Rough figures, taken from calculations and perturbed at random

monoclinic HfO2, Ta–Y complex (Ta_Hf–Y_Hf) by approximate DFT-HSE06 => binding energy Eb for Ta_Hf⁻ + Y_Hf⁻ ⇌ (Ta_Hf–Y_Hf)²⁻ (positive = bound) -0.03 eV